Surrogate-model predictions

tetragonal Ta4N5(001) on a TiSi2(010) [Cmcm] substrate by estimated r²SCAN+rVV10 -> work of separation W_sep 3.19 J m⁻²
CsCl-type HoHg(110) on a cubic NbN(100) substrate by estimated r²SCAN+rVV10 -> work of separation W_sep 2.26 J m⁻²
orthorhombic Pd3S(110) on an orthorhombic KO(010) substrate by estimated r²SCAN+rVV10 (remark: this method failed a lab check: work of separation) -> work of separation W_sep 1 J m⁻²
B2 YAg(111) on a monoclinic In2Ge2O7(110) substrate by estimated r²SCAN+rVV10 (remark: this method failed a lab check: work of separation) -> work of separation W_sep 2.66 J m⁻²
Fm-3m PbS(110) on Pnma SrHfO3(001) by estimated r²SCAN+rVV10 -> work of separation W_sep 1.06 J m⁻²
tetragonal CuGaS2(110) on an orthorhombic Rh2S3(001) substrate by estimated r²SCAN+rVV10 -> work of separation W_sep 0.89 J m⁻²
orthorhombic SrSn(111) on a tetragonal CuInS2(110) substrate by estimated r²SCAN+rVV10 (remark: this method failed a lab check: work of separation) -> work of separation W_sep 1.28 J m⁻²
Fd-3m LaRu2(111) on P6/mmm LaZn5(0001) by estimated r²SCAN+rVV10 -> work of separation W_sep 2.97 J m⁻²
cubic ErSb(100) on an orthorhombic Sr2In2O5(100) substrate by estimated r²SCAN+rVV10 (remark: this method failed a lab check: work of separation) -> work of separation W_sep 2.42 J m⁻²
antifluorite Ir2P(100) on a perovskite KMgH3(100) substrate by estimated r²SCAN+rVV10 (remark: this method failed a lab check: work of separation) -> work of separation W_sep 1.3 J m⁻²
orthorhombic Ag2GeO3(011) on a tetragonal MgF2(100) substrate by estimated r²SCAN+rVV10 -> work of separation W_sep 0.79 J m⁻²
fcc Au(111) on an orthorhombic AgCuS(001) substrate by estimated r²SCAN+rVV10 (remark: this method failed a lab check: work of separation) -> work of separation W_sep 1.76 J m⁻²